README: all listed values are machine-learned estimates of what the stated method would give and should not be cited as calculations or measurements. Some random noise has been added.

Evaluating the binding energy (drop in energy from two distant neutral defects to one neutral pair) for one O atom in an interstitial position paired with B occupying one Ga site at nearest-neighbour distance in zinc-blende GaP with estimated HSE06 gives 1.2 eV.
The estimated HSE06 value of the pair binding energy (neutral charge states, negative if unbound) for substitutional Cu on the Zr site directly beside the B_Si substitutional defect in ZrSiO4 (I41/amd) is 1.0 eV.
Entry for the first-neighbour pair formed by interstitial Ag and a single Be atom replacing Si in β-Si3N4 (remark: all defects neutral): estimated HSE06 defect-pair binding energy = 5.0 eV.
[estimated HSE06] The binding energy (energy released when two neutral defects form a neutral pair) for monolayer WS2 with Cl on the S sublattice sitting right next to a single Al adatom is 3.0 eV.
With estimated HSE06, the binding energy (energy released when two neutral defects form a neutral pair) for a single H interstitial next to Ta at a site normally held by Sn in SnO (P4/nmm) is 1.93 eV.
The short answer is that the estimated HSE06 pair binding strength (energy by which the neutral pair lies below its separate neutral constituents) for zinc-blende GaSb containing a vacancy on the Sb sublattice and the La-on-Ga substitution as nearest neighbours is 2.2 eV.
The estimated HSE06 data give the pairwise binding energy for a single Au interstitial in the first coordination shell of an extra C atom between lattice sites in zinc-blende ZnSe (remark: all defects neutral) as 1.9 eV.
Turning to hexagonal La2O3 containing interstitial Al and C at a site normally held by La as nearest neighbours, the estimated HSE06 binding energy (neutral pair relative to its separate neutral parts, positive if bound) amounts to 3.2 eV.
At the estimated HSE06 level, the neutral complex binding energy for a pair of adjacent defects in rutile GeO2 comprising the Bi-on-O substitution and H occupying one O site is about 0.6 eV.
The value we adopt for the estimated HSE06 pair binding energy of a single C atom replacing Ti and an extra Nb atom between lattice sites side by side in anatase TiO2 (remark: all defects neutral) is 2.4 eV.
